{"formula": "Ta5Al3C", "sg": "P63/mcm", "case": "(11-20) surface", "xc": "ML-DFT-r2SCAN", "work function [eV]": 4.62}
{"formula": "non-crystalline La0.69Sr0.17Si0.14Ox", "xc": "ML-DFT-r2SCAN", "remark": "a learned potential made the glass", "formation energy [eV/atom]": -3.39}
{"formula": "rhombohedral BiInO3", "sg": "No. 148", "xc": "ML-DFT-r2SCAN", "electronic permittivity by r2SCAN": 4.73}
{"formula": "tetragonal LiZnAs", "sg": "No. 129", "case": "T = 300 K", "xc": "ML-r2SCAN+rVV10", "isotopically pure lattice thermal conductivity [W/(m K)]": 3.9}
{"formula": "β-AlGaO3/β-(AlxGa1−x)2O3 (x = 0.75) heterojunction on β-Ga2O3(001)", "xc": "an ML model of a dielectric-dependent hybrid with spin–orbit coupling", "remark": "this method failed a lab check", "hole barrier from the first layer into the second [eV]": 0.17}
{"formula": "tetragonal CuAlS2", "sg": "No. 115", "case": "Ti_Al center", "xc": "ML-DFT-HSE06", "remark": "further charges may be stable", "transition level above valence band (+1/0) [eV]": 0.62}
{"formula": "cubic Li2MgSi", "sg": "No. 215", "case": "Co_Si center, in the growth regime where the defect forms most readily", "xc": "ML-r2SCAN with HSE06 band edges", "remark": "further charges may be stable", "formation energy with Fermi level in mid gap [eV]": 1.66}
{"formula": "CsCoIrCl6", "sg": "C2", "xc": "ML-r2SCAN+U+rVV10", "mean electron mass [electron masses]": 29}
{"formula": "hexagonal LaZn2 (10-11)", "sg": "No. 194", "xc": "ML-RPBE", "adsorption energy of H by RPBE [eV]": -0.39}
{"formula": "triclinic Sr2La3ScTeO11", "sg": "No. 2", "xc": "ML-DFT-r2SCAN", "electronic permittivity by r2SCAN": 4.10}
{"formula": "CsK2AlO3", "sg": "C2/m", "case": "Cs migration by the interstitial mechanism, charge: 2, path: the easiest", "xc": "ML-r2SCAN on a learned potential's paths", "migration barrier [eV]": 0.18}
{"formula": "Ni12Al4C", "sg": "P4/mmm", "xc": "ML-DFT-r2SCAN", "plasma frequency [eV]": 2.39}